Machine-learning estimates, not calculations

Crystal & Symmetry & System & Method & Remark & Result \\
\hline
ordered zinc-blende In$_{0.5}$Ga$_{0.5}$As & - & diffusion of interstitial B, 1- charge state & ML-estimated DFT (r2SCAN) & - & migration barrier 1.01 eV \\
zircon-type HfSiO$_{4}$ & - & substitutional Ge impurity at the Si site complexed with a substitutional Mo impurity at the Hf site (GeSi–MoHf) & estimated hybrid DFT (HSE06) & - & E$_{bind}$ for E$_{F}$ = E$_{v}$ + E$_{g}$/2 (positive means attraction) 0.07 eV \\
cubic BAs & F-43m & Fe on B's site next to P on B's site & ML-hybrid DFT (HSE06) & shallow levels aren't counted & (+1/0) charge transition level above the VBM 1.38 eV \\
wurtzite GaN & P6$_{3}$mc & substitutional In impurity at the Ga site complexed with a substitutional Na impurity at the Ga site (InGa–NaGa) & ML-hybrid DFT (HSE06) & shallow levels aren't counted & (+1/0) charge transition level above the VBM 0.11 eV \\
zinc-blende GaAs & F-43m & La on Ga's site next to Nb on Ga's site & ML-predicted hybrid DFT (HSE06) & shallow levels aren't counted & (+1/0) charge transition level above the VBM 0.72 eV \\
β-Si$_{3}$N$_{4}$ & - & substitutional As impurity at the N site complexed with a substitutional Zr impurity at the Si site (AsN–ZrSi) & ML-estimated hybrid DFT (HSE06) & shallow levels aren't counted & (−1/−2) charge transition level above the VBM 4.7 eV \\
β-Ga2O3 & C2/m & B on Ga's site next to Be on Ga's site & surrogate hybrid DFT (HSE06) & - & E$_{bind}$ for B$_{\mathrm{Ga}}^{×}$ + Be$_{\mathrm{Ga}}$′ ⇌ (B$_{\mathrm{Ga}}$-Be$_{\mathrm{Ga}}$)′ (positive means attraction) 0.01 eV \\
4H-SiC & P6$_{3}$mc & C vacancy defect complexed with Na in an interstitial position (v$_{\mathrm{C}}$–Na$_{\mathrm{i}}$) & ML-predicted hybrid DFT (HSE06) & shallow levels aren't counted & (+2/+1) charge transition level above the VBM 1.15 eV \\
theta-Al$_{2}$O$_{3}$ & - & Al vacancy defect complexed with Cr in an interstitial position (v$_{\mathrm{Al}}$–Cr$_{\mathrm{i}}$) & surrogate hybrid DFT (HSE06) & shallow levels aren't counted & (0/−1) charge transition level above the VBM 2.5 eV \\
polar orthorhombic HfO$_{2}$ & Pca2$_{1}$ & substitutional Zr impurity at the Hf site complexed with F in an interstitial position (Zr$_{\mathrm{Hf}}$–F$_{\mathrm{i}}$) & ML-predicted hybrid DFT (HSE06) & - & E$_{bind}$ for Zr$_{\mathrm{Hf}}^{×}$ + F$_{\mathrm{i}}^{×}$ ⇌ (Zr$_{\mathrm{Hf}}$-F$_{\mathrm{i}}$)$^{×}$ (positive means attraction) 0 eV \\
cubic AlAs & - & substitutional Ba impurity at the Al site complexed with a substitutional In impurity at the Al site (BaAl–InAl) & ML-estimated hybrid DFT (HSE06) & - & E$_{bind}$ for Ba$_{\mathrm{Al}}$′ + In$_{\mathrm{Al}}^{×}$ ⇌ (Ba$_{\mathrm{Al}}$-In$_{\mathrm{Al}}$)′ (positive means attraction) -0.01 eV \\
zinc-blende ZnS & F$\bar{4}$3m & substitutional Nb impurity at the Zn site complexed with a Zn vacancy defect (NbZn–VZn) & ML-predicted hybrid DFT (HSE06) & - & E$_{bind}$ for E$_{F}$ = E$_{v}$ + E$_{g}$/2 (positive means attraction) 1.02 eV \\
2H-MoS2 & P63/mmc & C on S's site next to Mg on Mo's site & surrogate hybrid DFT (HSE06) & - & E$_{bind}$ for C$_{\mathrm{S}}^{×}$ + Mg$_{\mathrm{Mo}}$′ ⇌ (C$_{\mathrm{S}}$-Mg$_{\mathrm{Mo}}$)′ (positive means attraction) 0.94 eV \\
diamond-cubic Ge & Fd-3m & Au on Ge's site next to B on Ge's site & ML-predicted hybrid DFT (HSE06) & - & E$_{bind}$ for neutral defects (positive means attraction) 0.04 eV \\
C & Fd-3m & interstitial H next to interstitial K & ML-predicted hybrid DFT (HSE06) & - & E$_{bind}$ for H$_{\mathrm{i}}^{•}$ + K$_{\mathrm{i}}^{•}$ ⇌ (H$_{\mathrm{i}}$-K$_{\mathrm{i}}$)$^{••}$ (positive means attraction) -0.56 eV \\
diamond cubic Si & Fd$\bar{3}$m & substitutional P complexed with a Si self-interstitial (P$_{\mathrm{Si}}$–Si$_{\mathrm{i}}$) & ML-predicted hybrid DFT (HSE06) & shallow levels aren't counted & (0/−1) charge transition level above the VBM 0.83 eV \\
cubic BN & F$\bar{4}$3m & substitutional C impurity at the N site complexed with a substitutional Si impurity at the B site (CN–SiB) & estimated hybrid DFT (HSE06) & - & E$_{bind}$ for p-type limit, E$_{F}$ = E$_{v}$ (positive means attraction) -0.04 eV \\
monoclinic ZrO$_{2}$ & - & Zr vacancy defect complexed with Li in an interstitial position (v$_{\mathrm{Zr}}$–Li$_{\mathrm{i}}$) & ML-predicted hybrid DFT (HSE06) & - & E$_{bind}$ for v$_{\mathrm{Zr}}^{×}$ + Li$_{\mathrm{i}}^{•}$ ⇌ (v$_{\mathrm{Zr}}$-Li$_{\mathrm{i}}$)$^{•}$ (positive means attraction) 1.72 eV \\
zinc-blende GaP & F$\bar{4}$3m & substitutional Mg impurity at the Ga site complexed with Be in an interstitial position (Mg$_{\mathrm{Ga}}$–Be$_{\mathrm{i}}$) & estimated hybrid DFT (HSE06) & - & E$_{bind}$ for Mg$_{\mathrm{Ga}}$′ + Be$_{\mathrm{i}}^{×}$ ⇌ (Mg$_{\mathrm{Ga}}$-Be$_{\mathrm{i}}$)′ (positive means attraction) 0.2 eV \\
alpha-quartz GeO2 & P3121 & Mg on Ge's site next to Si on Ge's site & estimated hybrid DFT (HSE06) & shallow levels aren't counted & (+1/0) charge transition level above the VBM 0.85 eV \\
2H-AlN & - & substitutional P impurity at the Al site complexed with a substitutional Zn impurity at the Al site (PAl–ZnAl) & ML-estimated hybrid DFT (HSE06) & shallow levels aren't counted & (−1/−3) charge transition level above the VBM 5.41 eV \\
rutile (TiO$_{2}$) & - & substitutional C impurity at the O site complexed with a substitutional Ta impurity at the Ti site (CO–TaTi) & surrogate hybrid DFT (HSE06) & - & E$_{bind}$ for C$_{\mathrm{O}}$′′ + Ta$_{\mathrm{Ti}}^{•}$ ⇌ (C$_{\mathrm{O}}$-Ta$_{\mathrm{Ti}}$)′ (positive means attraction) 0.21 eV \\
low quartz (SiO$_{2}$) & - & substitutional Be impurity at the Si site complexed with a substitutional N impurity at the O site (BeSi–NO) & ML-estimated hybrid DFT (HSE06) & shallow levels aren't counted & (−1/−2) charge transition level above the VBM 4.77 eV \\
MgO & Fm-3m & In on Mg's site next to interstitial O & estimated hybrid DFT (HSE06) & shallow levels aren't counted & (+2/+1) charge transition level above the VBM 0.22 eV \\
HfZrO4 & Pc & B on Zr's site next to Ti on Zr's site, an ordered alloy & surrogate hybrid DFT (HSE06) & - & E$_{bind}$ for E$_{F}$ = E$_{v}$ + E$_{g}$/2 (positive means attraction) 0.33 eV \\
zinc-blende ZnTe & - & diffusion of interstitial Fe, neutral charge state & ML-DFT (r2SCAN) & - & migration barrier 0.51 eV \\
bixbyite In$_{2}$O$_{3}$ & Ia$\bar{3}$ & substitutional Al impurity at the In site complexed with a substitutional Ca impurity at the In site (AlIn–CaIn) & ML-estimated hybrid DFT (HSE06) & - & E$_{bind}$ for Al$_{\mathrm{In}}^{×}$ + Ca$_{\mathrm{In}}^{×}$ ⇌ (Al$_{\mathrm{In}}$-Ca$_{\mathrm{In}}$)$^{×}$ (positive means attraction) 0.44 eV \\
zircon-type ZrSiO$_{4}$ & - & diffusion of interstitial vanadium, 2+ charge state & estimated DFT (r2SCAN) & - & migration barrier 0.88 eV \\
wurtzite ZnO & P63mc & Br on O's site next to Hf on Zn's site & ML-estimated hybrid DFT (HSE06) & shallow levels aren't counted & (+3/+1) charge transition level above the VBM 2.48 eV \\
cubic ZnSe & - & substitutional Al impurity at the Zn site complexed with Ni in an interstitial position (Al$_{\mathrm{Zn}}$–Ni$_{\mathrm{i}}$) & ML-hybrid DFT (HSE06) & - & E$_{bind}$ for n-type limit, E$_{F}$ = E$_{c}$ (positive means attraction) 0.1 eV \\
2H-WS2 & P63/mmc & In on W's site next to interstitial Ni & surrogate hybrid DFT (HSE06) & shallow levels aren't counted & (0/−1) charge transition level above the VBM 0.04 eV \\
rutile SnO2 & P42/mnm & vacancy of O next to interstitial Cr & surrogate hybrid DFT (HSE06) & shallow levels aren't counted & (+3/+2) charge transition level above the VBM 1.41 eV \\